Estimated by a model fitted to DFT

* I4/mmm In(001) deposited on F-43m CdTe(110): surrogate r2SCAN+rVV10 (remark: this method failed a lab check: work of separation) work per unit area to separate the interface into two free surfaces 0.49 J m⁻²
* Fd-3m YPt2(110) deposited on P63/m Nb3Te4(10-10): surrogate r2SCAN+rVV10 work per unit area to separate the interface into two free surfaces 2.05 J m⁻²
* F-43m BeS(100) deposited on Fm-3m CdO(100): surrogate r2SCAN+rVV10 work per unit area to separate the interface into two free surfaces 1.91 J m⁻²
* Ti-ended Ti3SiC2(0001) with a K(110) overlayer: surrogate r2SCAN+rVV10 (remark: this method has passed no lab check, and failed one on pairs that react) reversible work per unit area to separate the interface into two free surfaces 0.83 J m⁻²
* I4/mmm HfH2(101) deposited on I-42d CuInTe2(110): surrogate r2SCAN+rVV10 (remark: this method failed a lab check: work of separation) work per unit area to separate the interface into two free surfaces 1.19 J m⁻²
* Pm-3m Ba3SnO(100) deposited on Pbam Y4C5(100): surrogate r2SCAN+rVV10 work per unit area to separate the interface into two free surfaces 1.55 J m⁻²
* Pnma Ni2Ge(101) deposited on Pnnm InS(010): surrogate r2SCAN+rVV10 (remark: this method failed a lab check: work of separation) work per unit area to separate the interface into two free surfaces 1.78 J m⁻²
* Fm-3m Al(100) deposited on R-3m HgIn(11-20): surrogate r2SCAN+rVV10 work per unit area to separate the interface into two free surfaces 1.36 J m⁻²
* Fm-3m HfC(100) deposited on Fm-3m Ac(110): surrogate r2SCAN+rVV10 work per unit area to separate the interface into two free surfaces 1.58 J m⁻²
* Cmcm Pd3Te2(010) deposited on I41md NbAs(001): surrogate r2SCAN+rVV10 work per unit area to separate the interface into two free surfaces 3.34 J m⁻²
* P6/mmm YB2(11-20) deposited on I4/mcm Pt3Ge(112): surrogate r2SCAN+rVV10 work per unit area to separate the interface into two free surfaces 4.59 J m⁻²
* P63mc ZnS(0001)B deposited on Fm-3m Mg2Ge(111): surrogate r2SCAN+rVV10 work per unit area to separate the interface into two free surfaces 0.64 J m⁻²
* Fm-3m Co(111) deposited on R-3 BaSnF6(11-20): surrogate r2SCAN+rVV10 (remark: this method failed a lab check: work of separation) work per unit area to separate the interface into two free surfaces 0.37 J m⁻²
* B-ended ScB2(11−21) with a V(110) overlayer: surrogate r2SCAN+rVV10 (remark: this method has passed no lab check, and failed one on pairs that react) reversible work per unit area to separate the interface into two free surfaces 5.3 J m⁻²
* Cmcm YGe3(010) on Pnma Cr3C2(100): surrogate r2SCAN+rVV10 work per unit area to separate the interface into two free surfaces 3.83 J m⁻²
* P-6m2 MoP(0001) on I4/mmm Bi2O2Se(112): surrogate r2SCAN+rVV10 (remark: this method failed a lab check: work of separation) work per unit area to separate the interface into two free surfaces 2.72 J m⁻²
* Pnma Ni3B(010) deposited on I4/mcm CsN3(101): surrogate r2SCAN+rVV10 (remark: this method failed a lab check: work of separation) work per unit area to separate the interface into two free surfaces 0.83 J m⁻²
* P-3m1 Co2AlSi2(0001) deposited on P63/mcm Sc5Si3(0001): surrogate r2SCAN+rVV10 work per unit area to separate the interface into two free surfaces 2.99 J m⁻²
* Fm-3m TaC(100) on Cmcm TlI(001): surrogate r2SCAN+rVV10 (remark: this method failed a lab check: work of separation) work per unit area to separate the interface into two free surfaces 0.72 J m⁻²
* Fm-3m BaO(100) deposited on F-43m BeTe(100): surrogate r2SCAN+rVV10 work per unit area to separate the interface into two free surfaces 1.75 J m⁻²
* Fm-3m CoSi2(110) on P63/mmc NiSb(10-11): surrogate r2SCAN+rVV10 work per unit area to separate the interface into two free surfaces 2.79 J m⁻²
* I4/mmm TiH2(112) deposited on Im-3m Mo(111): surrogate r2SCAN+rVV10 work per unit area to separate the interface into two free surfaces 3.33 J m⁻²
* Fm-3m Au(110) deposited on I4/mmm In(001): surrogate r2SCAN+rVV10 work per unit area to separate the interface into two free surfaces 2.15 J m⁻²
* P-31m Ta2N(10-10) deposited on P6222 NbSi2(10-11): surrogate r2SCAN+rVV10 work per unit area to separate the interface into two free surfaces 3.89 J m⁻²
* Fm-3m TiC(100) deposited on I-4 BPO4(100): surrogate r2SCAN+rVV10 (remark: this method failed a lab check: work of separation) work per unit area to separate the interface into two free surfaces 0.37 J m⁻²
* Fm-3m Au(111) on Im-3m Ta(110): surrogate r2SCAN+rVV10 work per unit area to separate the interface into two free surfaces 4.09 J m⁻²
* Mo2N(001) with a CoAl(110) overlayer: surrogate r2SCAN+rVV10 (remark: this method has passed no lab check, and failed one on pairs that react) reversible work per unit area to separate the interface into two free surfaces 3.49 J m⁻²
* Fd-3m ScNi2(100) deposited on Pm-3m Ti3AlN(100): surrogate r2SCAN+rVV10 work per unit area to separate the interface into two free surfaces 3.48 J m⁻²
* Pm-3m Ba3SnO(100) on Pnma IrGe(001): surrogate r2SCAN+rVV10 work per unit area to separate the interface into two free surfaces 2.01 J m⁻²
* Fm-3m HoTe(100) deposited on P63/mcm Nb5N6(0001): surrogate r2SCAN+rVV10 work per unit area to separate the interface into two free surfaces 1.68 J m⁻²
* Pnma CaTiO3(001) deposited on I41/a SrWO4(112): surrogate r2SCAN+rVV10 work per unit area to separate the interface into two free surfaces 0.67 J m⁻²
* Fm-3m Cu(111) deposited on P-3c1 Mg4Nb2O9(0001): surrogate r2SCAN+rVV10 (remark: this method failed a lab check: work of separation) work per unit area to separate the interface into two free surfaces 0.74 J m⁻²